Pr₂SeO₂ in P3̄m1 by ML-DFT-r2SCAN -> average lattice thermal conductivity κL at 300 K without isotope scattering (Boltzmann transport equation, r2SCAN) 12.1 W/(m K)
CaGa₈Fe₄O₁₉ in P6₃mc, for T = 300 K by ML-DFT-r2SCAN -> lattice thermal conductivity without isotope scattering 2.90 W/(m K)
Cu₂AlCrO₄ in P3̄m1, for T = 300 K by ML-r2SCAN+U -> lattice thermal conductivity without isotope scattering 58 W/(m K)
K₂LiH₆Rh in Fm3̄m, for T = 300 K by ML-DFT-r2SCAN -> lattice thermal conductivity without isotope scattering 5.0 W/(m K)
vaterite-type thulium borate in C2/c, temperature: 300 by ML-DFT-r2SCAN -> average lattice thermal conductivity κL at 300 K without isotope scattering (Boltzmann transport equation, r2SCAN) 5.8 W/(m K)
Ag₂BeGeTe₄ in I4̄ by ML-r2SCAN+rVV10 -> average lattice thermal conductivity κL at 300 K without isotope scattering (Boltzmann transport equation, r2SCAN) 1.56 W/(m K)
H₇RhC₉N in P1̄, for T = 300 K by ML-r2SCAN+rVV10 -> lattice thermal conductivity without isotope scattering 3.5 W/(m K)
MgIn₂SnN₄ in I4̄2m by ML-r2SCAN+rVV10 -> average lattice thermal conductivity κL at 300 K without isotope scattering (Boltzmann transport equation, r2SCAN) 60 W/(m K)
aeschynite-type YCrWO₆, for T = 300 K by ML-r2SCAN+U -> lattice thermal conductivity without isotope scattering 9.0 W/(m K)
distrontium silicide in Pnma, for T = 300 K by ML-DFT-r2SCAN -> lattice thermal conductivity without isotope scattering 1.56 W/(m K)
GdCrO₄F in P2₁/c, for T = 300 K by ML-DFT-r2SCAN -> lattice thermal conductivity without isotope scattering 1.98 W/(m K)
NiVO₃ in R3̄, for T = 300 K by ML-r2SCAN+U -> lattice thermal conductivity without isotope scattering 12.9 W/(m K)